Machine-learning estimates, not calculations

With surrogate r2SCAN+rVV10, we obtain for the BaO-terminated BaSnO3(001) (cubic perovskite structure)/Ni(001) interface (remark: this method failed a lab check: a work of adhesion's change between two substrates) a W_sep of 1.02 J/m2.
Calculations on Pt(111)/bcc W(100) with surrogate r2SCAN+rVV10 yield a W_sep of 5.85 J/m2.
Calculations on Fm-3m Au(110) on Cmcm ZrSi(010) with surrogate r2SCAN+rVV10 yield a W_sep of 2.48 J/m2.
With surrogate r2SCAN+rVV10, we obtain for P-43m Cu3TaS4(100) on Fd-3m ZnAl2O4(100) a W_sep of 1.57 J/m2.
Calculations on YbIn(110)/Ta(100) with surrogate r2SCAN+rVV10 yield a W_sep of 2.7 J/m2.
Calculations on MoSi2(101)/Co2B(211) with surrogate r2SCAN+rVV10 yield a W_sep of 4.25 J/m2.
With surrogate r2SCAN+rVV10, we obtain for LuIr2(111)/PdTe2(0001) a W_sep of 2.51 J/m2.
With surrogate r2SCAN+rVV10, we obtain for Mg2Si(111)/TiO2(100) [P42/mnm] a W_sep of 1.02 J/m2.